Estimated by a model fitted to DFT

According to surrogate HSE06, the 1NN complex of As at a site normally held by Zr with one W atom in place of a host Zr atom in zircon, ZrSiO4 (remark: shallow levels aren't counted) has a location of ε(+1/0) above the valence band edge of 3.4 eV. At the ML-estimated HSE06 level, the V_Al-V_Al pair in wurtzite AlN shows a fixed-charge binding energy (q = -4) of -1.03 eV. According to ML-estimated HSE06, Hf on the Ge sublattice directly beside Li on the Ge sublattice in quartz-type GeO2 (remark: shallow levels aren't counted) has a -1/-2 thermodynamic level (from VBM) of 3.43 eV. At the ML-estimated HSE06 level, the Zr-on-Hf substitution in the first coordination shell of an interstitial Fe atom in monoclinic HfO2 (P21/c) (remark: shallow levels aren't counted) shows a location of ε(+1/0) above the valence band edge of 3.59 eV. At the estimated HSE06 level, B on Si's site next to interstitial Co in 3C-SiC (remark: shallow levels aren't counted) shows a +1/0 ionization level above the VBM of 1.52 eV. According to ML-estimated HSE06, B in place of one W atom paired with Li substituting for W in 2H-WSe2 (P63/mmc) has a binding energy (attraction positive) for B_W(0) + Li_W(0) → B_W–Li_W(0) of 1.36 eV. According to estimated HSE06, interstitially diffusing Zr carrying total charge +4 in Si3N4 (β-phase) has a migration enthalpy of 0.71 eV. At the ML-estimated HSE06 level, Si in place of one Hf atom paired with a F interstitial in Hf0.5Zr0.5O2 in hafnia's polar orthorhombic form, with Hf and Zr in alternate (001) planes (remark: shallow levels aren't counted) shows a ε(-1/-3) − E_V of 5.17 eV. At the ML-estimated HSE06 level, a vacancy of Zn next to interstitial O in wurtzite ZnO (P63mc) shows a binding energy (positive if they attract) (between neutral defects) of 2.39 eV. At the ML-predicted HSE06 level, Ti on Mg's site next to interstitial C in rock-salt MgO shows a complex binding energy for total charge 0 of 1.97 eV. At the estimated HSE06 level, Sc on Zr's site next to interstitial O in monoclinic ZrO2 (P21/c) shows a binding energy (positive if they attract) (Fermi level at the host's own trapped hole's level) of 0.25 eV. According to estimated HSE06, Al substituting for Si as a nearest neighbour of a vacancy left by a missing Si atom in alpha-quartz SiO2 (P3221) (remark: shallow levels aren't counted) has a thermodynamic charge transition level (0/-1) from the valence band of 2.16 eV.